Crystal, Space group, System, Theory, Result
Mg₃Ni₃MnO₈, "R3̄m, #166", temp. 300 K, ML-r2SCAN+U, κ_L (isotopically pure) 14.3 W/m-K
Ge4S5, Cmcm, temperature: 300, ML-r2SCAN+rVV10, "isotopically pure average lattice thermal conductivity at 300 K (r2SCAN, BTE) 2.92 W/m-K"
Sr₂CaS₃, "P3̄m1, #164", temp. 300 K, ML-r2SCAN+rVV10, κ_L (isotopically pure) 8.8 W/m-K
ordered Ba₁.₅Sr₄.₅Mg₇Cl₂₆, "P1̄, #2", temp. 300 K, ML-r2SCAN, κ_L (isotopically pure) 0.62 W/m-K
CsTb₄Tl₃S₈, "P6₃/mmc, #194", temp. 300 K, ML-r2SCAN+rVV10, κ_L (isotopically pure) 1.15 W/m-K
RbLi3(O2)2, C2/m, -, ML-r2SCAN, "isotopically pure average lattice thermal conductivity at 300 K (r2SCAN, BTE) 2.73 W/m-K"
Ba₅Te₂As₆, "Pbam, #55", -, ML-r2SCAN+rVV10, "isotopically pure average lattice thermal conductivity at 300 K (r2SCAN, BTE) 1.34 W/m-K"
Rb₁₆CaCd₇O₁₆, "P1̄, #2", -, ML-r2SCAN, "isotopically pure average lattice thermal conductivity at 300 K (r2SCAN, BTE) 0.68 W/m-K"
ordered AgGa₀.₅Al₀.₅S₂, "I4̄, #82", -, ML-r2SCAN, "isotopically pure average lattice thermal conductivity at 300 K (r2SCAN, BTE) 0.95 W/m-K"
Ge₂Bi₃AsO₁₁, "P312, #149", -, ML-r2SCAN, "isotopically pure average lattice thermal conductivity at 300 K (r2SCAN, BTE) 2.33 W/m-K"
Zn3PoS2, I-42m, -, ML-r2SCAN, "isotopically pure average lattice thermal conductivity at 300 K (r2SCAN, BTE) 8.9 W/m-K"
Be2Zn3Hg3Se8, P41212, -, ML-r2SCAN+rVV10, "isotopically pure average lattice thermal conductivity at 300 K (r2SCAN, BTE) 1.03 W/m-K"
NdBi2O4Br, P4/mmm, -, ML-r2SCAN, "isotopically pure average lattice thermal conductivity at 300 K (r2SCAN, BTE) 6.1 W/m-K"
KPb5ScO12, C2/m, temperature: 300, ML-r2SCAN, "isotopically pure average lattice thermal conductivity at 300 K (r2SCAN, BTE) 2.71 W/m-K"
La₂ZrO₅, "Pnma, #62", temp. 300 K, ML-r2SCAN, κ_L (isotopically pure) 3.6 W/m-K
KSrBe₂(GaO₃)₂F, "P6₃/m, #176", temp. 300 K, ML-r2SCAN, κ_L (isotopically pure) 3.09 W/m-K